According to ML-r2SCAN, Mg2HgCaS4 (No. 121) (remark: without LO-TO splitting) has a top optical phonon of 346 cm⁻¹.
According to ML-r2SCAN+rVV10, Mg2Ge2As3N (No. 5) (remark: without LO-TO splitting) has a top optical phonon of 583 cm⁻¹.